% CdAgF3: ML-estimated stiffness coefficient C12 = 64 gigapascals

% K3ClO5: ML-estimated stiffness coefficient C12 = 12.8 gigapascals